Approximate values: calculated results with some random noise added.

The three-dimensional migration energy for Ni migration by the vacancy mechanism in Ru (P63/mmc, hcp, on Ru's site, paired with a vacancy of Ru), according to approximate DFT-r2SCAN, is about 2.06 eV.
The entry for the Mg_Si–Ti_Si complex in β-Si₃N₄ records the approximate DFT-r2SCAN (0/−) thermodynamic transition level above the valence band edge as 0.86 eV.
At the approximate DFT-r2SCAN level, the energy of the lowest-lying structure found with net charge -2 and pair distance 4.45 Å, referenced to the closest pair for C on O's site next to Ti on Hf's site in monoclinic HfO2 (P21/c) is about 0.8 eV.
The approximate r2SCAN+rVV10 prediction for the ideal work of separation (W_sep) of BaZnO₂ (01-12) [P3₁21] on CdSe (100) [F-43m] is about 0.91 J m-2.
For the electron barrier from the substrate into the film for the CaZnF₄ (001) [I4₁/a]/Xe (111) [Fm-3m] heterointerface, the approximate r2SCAN+rVV10 with HSE06 band edges value is about -1.7 eV.
For the hole barrier from the bottom layer into the top layer for MoTeS/HgI₂ bilayer (remark: this method failed a lab check: barrier for holes), the approximate r2SCAN+rVV10 with HSE06 band edges value is about -0.45 eV.
The approximate r2SCAN with HSE06 band edges number for the p-type SBH of Nb3Ga on CdSe(000-1) (remark: this method failed its lab check) is 1.33 eV.
Estimated unrelaxed work of separation for largely disordered LuTi on an amorphous HfO₂ substrate, interfacial oxygen 2 nm⁻² (remark: a learned potential made the glass) (approximate DFT-r2SCAN): about 4.33 J m-2.
Next is a SrHfO₃/CaHfO₃ heterostructure, pseudomorphic on SrHfO₃(001) (remark: this method failed a lab check: barrier for electrons), where approximate dielectric-dependent hybrid with spin–orbit coupling puts the electron barrier from the first layer into the second layer at 0.36 eV.
The electron barrier from the bottom layer into the top layer that approximate r2SCAN+rVV10 with HSE06 band edges assigns to ZrSe2 on PtS2 is -0.49 eV.
Property: hole barrier from the bottom layer into the top layer; system: GeS/PtSSe bilayer (remark: this method failed a lab check: barrier for holes); approximate r2SCAN+rVV10 with HSE06 band edges value: -0.82 eV.
Applied to Al on La's site next to Si on La's site in hexagonal La2O3 (P-3m1), approximate DFT-HSE06 gives the pair binding energy for Fermi energy at the conduction band edge (energy released on pairing) as -0.1 eV.
The hole barrier from the first layer into the second layer that approximate HSE06 with spin–orbit coupling assigns to an AlₓGa₁₋ₓSb (x = 0.9375)/GaSb heterostructure, pseudomorphic on Al₀.₉₃₇₅Ga₀.₀₆₂₅Sb(001) is -0.4 eV.
Turning to the SiC (110) [F-43m]/CuGaO₂ (01-12) [R-3m] heterointerface, the approximate r2SCAN+rVV10 with HSE06 band edges electron barrier from the substrate into the film amounts to -0.5 eV.
For the ZnCN₂ (110) [I-42d]/NaErS₂ (0001) [R-3m] heterointerface (remark: 4f levels left out), the hole barrier from the film into the substrate at the approximate r2SCAN+rVV10 with HSE06 band edges level of theory is -2.27 eV.
Here the interface segregation energy with respect to a bulk-like site in In₀.₅Ga₀.₅P for an interfacial Fe impurity occupying the Al, Ga or In site in the In₀.₅Al₀.₅P-on-In₀.₅Ga₀.₅P(001) heterostructure (1.55×10¹⁴ per cm²) is given by approximate DFT-HSE06 as about 0.0 eV.
